Machine-learning estimates, not calculations

ML-estimated HSE06 run on monoclinic HfO2, complex of substitutional Ca on the Hf sublattice and Cu at a Hf site (remark: shallow levels aren't counted) finished: energy of the 0/-1 transition above the valence band top = 0.83 eV
ML-estimated HSE06 run on wurtzite AlN, interstitial nitrogen beside carbon replacing an aluminum atom (remark: shallow levels aren't counted) finished: ε(-2/-4) referenced to the valence band edge = 5.4 eV